# A fitted model's guesses (not simulated directly)

1. Mg2O14S2Sr3W (I-42m, No. 121): ML-HSE06 hybrid DFT (remark: without LO-TO splitting) highest phonon wavenumber at q = 0 (without LO–TO splitting) 1090 cm⁻¹
2. CaMg(PO4)F (C2/c): ML-r²SCANh (remark: without LO-TO splitting) highest phonon wavenumber at q = 0 (without LO–TO splitting) 1077 cm⁻¹
3. LaNbSe6Sr2 (C2/m, No. 12): ML-r2SCAN meta-GGA (remark: without LO-TO splitting) highest phonon wavenumber at q = 0 (without LO–TO splitting) 241 cm⁻¹
4. Ba4FePtO8 (Cmmm): ML-r²SCAN+U (remark: without LO-TO splitting) highest phonon wavenumber at q = 0 (without LO–TO splitting) 640 cm⁻¹